| Crystal | Symmetry | System | Functional | Remark | Result |
|---|---|---|---|---|---|
| BiSb3O9 | P2_1/m | Pr(Bi) defect | ML-r2SCAN with HSE06 band edges | further charges may be stable; 4f levels left out | E(0/-) - E_VBM 3.63 eV |
| Pt3Te4 contact to germanium(111) | - | - | ML-r2SCAN with HSE06 band edges | this method failed a lab check | Schottky barrier Φ_n 0.71 eV |
| potassium bromide (001) (rock salt type)/nickel(111) interface | - | - | ML-r2SCAN+rVV10 with HSE06 band edges | - | Schottky barrier Φ_n 2.15 eV |
| Ir3Al | Pmmm | - | ML-DFT (r2SCAN) | - | bulk modulus B_0 301 GPa |
| a-Si27.5Ca9.2Zr5O26.8N31.5 | - | - | ML-r2SCAN+rVV10 | a learned potential made the glass | material density 3.22 g/cc |
| YScS3 | Ibca | interstitial H | an ML model of the study of a defect (r2SCAN, against HSE06's band edges, with one trapped carrier's self-interaction removed) | further charges may be stable | ΔH_f of the defect at E_F = E_VBM + E_g/2 in its most favorable growth limit 1.05 eV |
| V solute in Ni at 900 K | - | - | ML-DFT (r2SCAN) | - | intergranular segregation free energy -0.18 eV |
| ScSrRbBr6 | I4/mmm | - | ML-hybrid DFT (HSE06) | - | estimated electronic band gap 4.39 eV |